At the ML-DFT (r2SCAN) level, melt-quenched amorphous Hf<sub>0.7</sub>Ba<sub>0.25</sub>Si<sub>0.05</sub>O<sub>x</sub>N<sub>y</sub> (N/(N+O) = 0.49) (remark: a learned potential made the glass) shows an ε(0) of 19.0.

According to ML-DFT (r2SCAN), melt-quenched amorphous Si<sub>0.61</sub>B<sub>0.23</sub>K<sub>0.16</sub>O<sub>1.645</sub> (remark: a learned potential made the glass) has an ε(0) of 4.71.

At the ML-DFT (r2SCAN) level, amorphous Sb16Se59S25 (remark: a learned potential made the glass) shows an ε(0) of 12.2.

According to ML-DFT (r2SCAN), melt-quenched amorphous Si<sub>0.79</sub>Zn<sub>0.21</sub>O<sub>1.79</sub> (remark: a learned potential made the glass) has an ε(0) of 4.94.

At the ML-DFT (r2SCAN) level, melt-quenched amorphous Al<sub>0.5</sub>Li<sub>0.19</sub>P<sub>0.17</sub>Si<sub>0.14</sub>O<sub>1.55</sub> (remark: a learned potential made the glass) shows an ε(0) of 6.33.

At the ML-DFT (r2SCAN) level, melt-quenched amorphous B<sub>0.82</sub>Te<sub>0.18</sub>O<sub>x</sub>N<sub>y</sub> (N/(N+O) = 0.11) (remark: a learned potential made the glass) shows an ε(0) of 6.22.

According to ML-DFT (r2SCAN), melt-quenched amorphous Si<sub>0.48</sub>Al<sub>0.43</sub>Ca<sub>0.09</sub>O<sub>1.695</sub> (remark: a learned potential made the glass) has an ε(0) of 6.12.

According to ML-DFT (r2SCAN), melt-quenched amorphous Al<sub>0.54</sub>La<sub>0.33</sub>Mg<sub>0.13</sub>O<sub>1.435</sub> (remark: a learned potential made the glass) has an ε(0) of 14.4.

At the ML-DFT (r2SCAN) level, amorphous Zn61Sb25W14 oxide (remark: a learned potential made the glass) shows an ε(0) of 14.5.

According to ML-DFT (r2SCAN), amorphous Pt48Ca42Si10 oxide (remark: a learned potential made the glass) has an ε(0) of 12.4.

According to ML-DFT (r2SCAN), melt-quenched amorphous Sn<sub>0.51</sub>Te<sub>0.32</sub>W<sub>0.17</sub>O<sub>2.17</sub> (remark: a learned potential made the glass) has an ε(0) of 15.7.

According to ML-DFT (r2SCAN), amorphous Mg48Si32Zr20 oxide (remark: a learned potential made the glass) has an ε(0) of 10.5.